Surrogate-model predictions

* Zn(0001)–W2C(111) interface: estimated r2SCAN+rVV10 (remark: this method has passed no lab check, and failed one on pairs that react) ideal work of separation (W_sep) 2.56 J/m²
* cubic ScS(100) with a L12 NbIr3(100) overlayer: estimated r2SCAN+rVV10 separation work 2.95 J/m²
* Sr(001)–N-ended Ti3AlN(111) interface: estimated r2SCAN+rVV10 (remark: this method has passed no lab check, and failed one on pairs that react) ideal work of separation (W_sep) 1.75 J/m²
* Re(0001) on MoO2(100) (tugarinovite structure): estimated r2SCAN+rVV10 (remark: this method has passed no lab check, and failed one on pairs that react) ideal work of separation (W_sep) 2.13 J/m²
* rhombohedral LiPb(10-11) with a cubic RuAl(111) overlayer: estimated r2SCAN+rVV10 separation work 2.94 J/m²
* hexagonal Sr(0001) with a trigonal Sb2Te(0001) overlayer: estimated r2SCAN+rVV10 separation work 1.59 J/m²
* tetragonal CuGaS2(110) with a trigonal Te(10-10) overlayer: estimated r2SCAN+rVV10 separation work 0.25 J/m²
* hexagonal SrPd5(10-10) with a hexagonal Re(10-10) overlayer: estimated r2SCAN+rVV10 separation work 4.42 J/m²
* Fm-3m PbTe(100) on Pnma Ba3GeO(010): estimated r2SCAN+rVV10 separation work 0.68 J/m²
* cubic ZnS(111)A with a trigonal CaMg2As2(0001) overlayer: estimated r2SCAN+rVV10 separation work 0.72 J/m²
* Fm-3m Al(111) on Fm-3m RbBr(100): estimated r2SCAN+rVV10 (remark: this method failed a lab check: work of separation) separation work 0.25 J/m²
* tetragonal AgIn5Se8(001) with a cubic NbO(100) overlayer: estimated r2SCAN+rVV10 (remark: this method failed a lab check: work of separation) separation work 2.33 J/m²
* cubic NbRuSb(110) with a cubic NdSe(100) overlayer: estimated r2SCAN+rVV10 (remark: this method failed a lab check: work of separation) separation work 1.89 J/m²
* tetragonal TiGa3(001) with a C15 LuIr2(111) overlayer: estimated r2SCAN+rVV10 separation work 4.22 J/m²
* I4/mmm In(001) on P6/mmm YbSi2(11-21): estimated r2SCAN+rVV10 separation work 1.14 J/m²
* rhombohedral NaYS2(0001) with a rhombohedral RbErO2(0001) overlayer: estimated r2SCAN+rVV10 separation work 1.02 J/m²
* Mn5Si3-type Y5Si3(10-10) with a tetragonal CrO2(110) overlayer: estimated r2SCAN+rVV10 separation work 4.01 J/m²
* orthorhombic GeS(100) with a rhombohedral Pt3Te4(0001) overlayer: estimated r2SCAN+rVV10 (remark: this method failed a lab check: work of separation) separation work 0.39 J/m²
* tetragonal KN3(100) with an orthorhombic Mo2C(101) overlayer: estimated r2SCAN+rVV10 (remark: this method failed a lab check: work of separation) separation work 1.12 J/m²
* cubic NaBr(100) with a hexagonal Tc(0001) overlayer: estimated r2SCAN+rVV10 (remark: this method failed a lab check: work of separation) separation work 0.61 J/m²
* cubic SrMg(110) with a tetragonal Zr3Te(110) overlayer: estimated r2SCAN+rVV10 separation work 1.93 J/m²
* L12 VRh3(110) with a cubic Laves phase PrPt2(110) overlayer: estimated r2SCAN+rVV10 separation work 4.38 J/m²
* fcc Au(111) with a rhombohedral Ni3C(01-12) overlayer: estimated r2SCAN+rVV10 separation work 3.3 J/m²
* C2/m As2Te3(001) on R-3m TlBiS2(0001): estimated r2SCAN+rVV10 separation work 0.3 J/m²
* monoclinic TiO(001) with a bcc Nb(110) overlayer: estimated r2SCAN+rVV10 separation work 2.82 J/m²
* orthorhombic Sr3P4(100) with a Heusler Co2FeGa(100) overlayer: estimated r2SCAN+rVV10 (remark: this method failed a lab check: work of separation) separation work 2.95 J/m²
* P63/mmc C(0001) on P63/mmc Li3As(10-11): estimated r2SCAN+rVV10 (remark: this method failed a lab check: work of separation) separation work 0.46 J/m²
* hexagonal Pt2B(0001) with a tetragonal TaO2(101) overlayer: estimated r2SCAN+rVV10 separation work 2.56 J/m²
* hexagonal Sm(0001) with a cubic V3Sb(110) overlayer: estimated r2SCAN+rVV10 separation work 3.34 J/m²
* cubic CdF2(111) with a fcc Pd(100) overlayer: estimated r2SCAN+rVV10 (remark: this method failed a lab check: work of separation) separation work 0.81 J/m²
* P21/c Ca3WO6(010) on R-3m Ba3As2O8(01-12): estimated r2SCAN+rVV10 separation work 1.33 J/m²
* cubic BP(110) with a C15 ZrW2(100) overlayer: estimated r2SCAN+rVV10 (remark: this method failed a lab check: work of separation) separation work 3.33 J/m²